Machine-learning estimates, not calculations

{"formula": "rhombohedral La4Ti3O12 (10-14)/olivine-type BeAl2O4 (101) stack", "xc": "estimated r²SCAN+rVV10", "work of separation [J/m²]": 1.97}